# Approximate values from a learned model for materials that may not exist (not calculations)

| Compound | Symmetry | System | Theory | Remark | Result |
|---|---|---|---|---|---|
| Ge0.875Sn0.125/Al0.75Ga0.25As0.875P0.125 on Ge0.9Sn0.1(001) | - | - | ML-HSE06 + SOC | this method failed a lab check | electron barrier from the first layer into the second 0.27 eV |
| TlSeO4F | C2/c | - | ML-r2SCAN+rVV10 | - | formation energy -0.98 eV per atom |
| Ba4Y2ZnC6N12F4 | P21/c | - | ML-r2SCAN | - | static dielectric constant 11.3 |
| a-Ba0.46Hf0.37La0.17O0.65N0.53 | - | - | ML-r2SCAN+rVV10 | a learned potential made the glass | formation energy -2.45 eV/atom |
| a-Y0.56Ge0.33Ta0.11O1.4N0.25 | - | - | ML-HSE06 | a learned potential made the glass | predicted gap with tail states 4.22 eV |
| VRu4Y5 | Amm2 | - | ML-r2SCAN | - | formation energy -0.27 eV per atom |
| Rb6Br2Cl3F | C2/m | - | ML-r2SCAN+rVV10 | - | mean electron effective mass 0.43 electron masses |
| Al2Ni4Sc(100) | P4mm | - | ML-r2SCAN | - | work function 4.18 eV |
| LuNi5B2 | Immm | - | ML-r2SCAN, quasi-harmonic to first order | - | mean linear thermal expansion at 300 K by r2SCAN 10.0 10⁻⁶/K |
| I41/amd Mo2N(001) on R-3 In6WO12(12-3-1) | - | - | ML-r2SCAN+rVV10 with HSE06 band edges | this method failed a lab check | electron barrier 0.11 eV |
| AlCuSi2O6(001) | C2/c | from the bulk band edges | ML-HSE06 | - | ionization potential 6.81 eV |
| Fd-3m MgCu2(110) on Fd-3m Si(111) | - | - | ML-r2SCAN+rVV10 with HSE06 band edges | this method failed a lab check | electron barrier 0.55 eV |